Estimated by a model fitted to DFT

{"formula": "α-quartz SiO2", "case": "first-neighbour pair formed by one C atom in place of a host O atom and Te occupying one O site", "xc": "ML-estimated HSE06", "binding energy, neutral complex from neutral partners [eV]": 1.6}
{"formula": "alpha-quartz GeO2", "sg": "P3121", "case": "one Zr atom in place of a host Ge atom in the first coordination shell of the C interstitial", "xc": "ML-predicted HSE06", "binding energy associated with Zr_Ge(0) + C_i(-2) → Zr_Ge–C_i(-2) [eV]": 1.14}
{"formula": "zinc-blende ZnS", "case": "nearest-neighbor pair of Ti replacing a Zn atom and substitutional Ag on the Zn sublattice", "xc": "ML-HSE06", "binding energy (positive if they attract) (Ag_Zn(-1) + Ti_Zn(0) → Ag_Zn–Ti_Zn(-1)) [eV]": 0.11}
{"formula": "4H-SiC", "sg": "P63mc", "case": "As on Si's site next to Mg on Si's site", "xc": "surrogate HSE06", "energy lowering upon pairing, As_Si(+1) + Mg_Si(-1) → As_Si–Mg_Si(0) [eV]": 0.55}
{"formula": "monoclinic HfO2", "case": "In_Hf-V_Hf pair", "xc": "ML-HSE06", "energy gain upon In_Hf(-1) + v_Hf(-4) → In_Hf–v_Hf(-5) [eV]": -0.66}
{"formula": "diamond cubic Si", "case": "P at a site normally held by Si immediately neighbouring a single Pd atom replacing Si", "xc": "estimated HSE06", "binding energy (positive if they attract) (P_Si(+1) + Pd_Si(-1) → P_Si–Pd_Si(0)) [eV]": 0.85}
{"formula": "hexagonal GaN", "case": "nearest-neighbor pair of a beryllium atom at an interstitial site and substitutional selenium on the nitrogen sublattice", "xc": "estimated HSE06", "binding energy (Fermi level at the valence band's top) [eV]": -1.03}
{"formula": "diamond", "case": "Ge_C-Se_C pair", "xc": "estimated HSE06", "defect-pair binding energy for Ge_C(0) + Se_C(+2) → Ge_C–Se_C(+2) [eV]": -1.09}
{"formula": "zinc-blende ZnSe", "case": "Ta on Zn's site next to interstitial Mn", "xc": "estimated HSE06", "fixed-charge binding energy (q = 0) [eV]": 0.95}
{"formula": "β-Ga2O3", "case": "complex of the Sr-on-Ga substitution and C at a site normally held by O at nearest-neighbour separation", "xc": "ML-estimated HSE06", "binding energy (positive if they attract) (between neutral defects) [eV]": 2}
{"formula": "bulk hexagonal BN", "case": "single Be atom replacing B as a nearest neighbour of a single In atom replacing B", "xc": "estimated HSE06", "binding energy (positive if they attract) (Be_B(0) + In_B(+1) → Be_B–In_B(+1)) [eV]": 1.29}
{"formula": "zircon (ZrSiO4)", "case": "complex of Fe at an interstitial site and Mg occupying one Si site at nearest-neighbour separation", "xc": "estimated HSE06", "binding energy of the neutral pair [eV]": 6.19}
{"formula": "germanium", "case": "substitutional N on the Ge sublattice next to a Cl atom at an interstitial site", "xc": "ML-HSE06", "binding energy (positive if they attract) (N_Ge(-1) + Cl_i(+1) → N_Ge–Cl_i(0)) [eV]": 1.91}
{"formula": "α-Al2O3", "case": "complex of Sb occupying one Al site and Li at a site normally held by Al at nearest-neighbour separation", "xc": "estimated HSE06", "binding energy for all-neutral constituents [eV]": 8.65}
{"formula": "zinc-blende GaAs", "sg": "F-43m", "case": "nearest-neighbor pair of selenium on the arsenic site and calcium substituting for gallium", "xc": "estimated HSE06", "binding energy of the complex formed via Ca_Ga(-1) + Se_As(+1) → Ca_Ga–Se_As(0) [eV]": 0.66}
{"formula": "HfZrO4", "sg": "Pc", "case": "complex of an Y atom occupying a Hf site and a Cr interstitial, an ordered alloy", "xc": "ML-HSE06", "binding energy (attraction positive) for Y_Hf(-1) + Cr_i(-2) → Y_Hf–Cr_i(-3) [eV]": -0.07}
{"formula": "SiGe, ordered as zinc blende (the real alloy is random)", "case": "O on Ge's site next to Zn on Si's site", "xc": "estimated HSE06", "complex binding energy, O_Ge(0) + Zn_Si(-2) → O_Ge–Zn_Si(-2) [eV]": 1.16}
{"formula": "wurtzite AlN", "sg": "P63mc", "case": "Cd on Al's site next to Zr on Al's site", "xc": "ML-HSE06", "binding energy of the pair in charge state +1 [eV]": 0.18}
{"formula": "hafnon, HfSiO4", "case": "Cu_Hf-F_O pair", "xc": "estimated HSE06", "binding energy (positive if they attract) (Cu_Hf(-3) + F_O(-1) → Cu_Hf–F_O(-4)) [eV]": -0.32}
{"formula": "bixbyite In2O3", "sg": "Ia-3", "case": "nearest-neighbour pair of the As-on-O substitution and one K atom in an interstitial position", "xc": "ML-predicted HSE06", "binding energy of the pair in charge state 0 [eV]": 0.56}
{"formula": "2H-MoS2", "case": "vacancy on the S sublattice paired with substitutional Ga on the Mo site at nearest-neighbour distance", "xc": "estimated HSE06", "binding energy of the complex formed via Ga_Mo(-2) + v_S(-1) → Ga_Mo–v_S(-3) [eV]": 0.25}
{"formula": "3C-GaP", "case": "nearest-neighbour configuration of one Zn atom in place of a host Ga atom and Zn substituting for Ga", "xc": "ML-estimated HSE06", "equilibrium binding energy at the conduction band's bottom [eV]": -0.35}
{"formula": "cuprite (Cu2O)", "case": "substitutional N on the O sublattice beside Ga substituting for Cu", "xc": "surrogate HSE06", "binding energy (positive if they attract) (Fermi level at the valence band's top) [eV]": 1.08}
{"formula": "bulk 2H-WSe2", "case": "Zn_W-Se_i complex", "xc": "ML-predicted HSE06", "binding energy (positive if they attract) (Zn_W(0) + Se_i(0) → Zn_W–Se_i(0)) [eV]": 0.49}
{"formula": "InGaZnO4", "sg": "P2/m", "case": "beryllium at an indium site paired with zirconium on the indium site, an ordered alloy", "xc": "surrogate HSE06", "association energy for Be_In(0) + Zr_In(+1) → Be_In–Zr_In(+1) [eV]": 0.18}
{"formula": "zinc-blende AlAs", "case": "F on As's site next to interstitial F", "xc": "ML-predicted HSE06", "binding energy of the pair in charge state +1 [eV]": 2.46}
{"formula": "CuAu-I ordered InGaAs2", "sg": "P-4m2", "case": "F_As substitutional defect in the first coordination shell of La substituting for In, an ordered alloy", "xc": "surrogate HSE06", "binding energy, neutral complex from neutral partners [eV]": 0.99}
{"formula": "ceria (CeO2)", "sg": "Fm-3m", "case": "C at an interstitial site paired with Cu substituting for Ce at nearest-neighbour distance", "xc": "ML-estimated HSE06", "binding energy of the pair in charge state +1 [eV]": 3.73}
{"formula": "rhombohedral LaAlO3", "case": "O interstitial and a single Li atom replacing Al on neighbouring sites", "xc": "ML-HSE06", "fixed-charge binding energy for Li_Al(+1) + O_i(+1) → Li_Al–O_i(+2) [eV]": 1.5}
{"formula": "anatase (TiO2)", "case": "In_Ti-Ta_Ti pair", "xc": "ML-estimated HSE06", "binding energy (positive if they attract) (In_Ti(-1) + Ta_Ti(+1) → In_Ti–Ta_Ti(0)) [eV]": 0.08}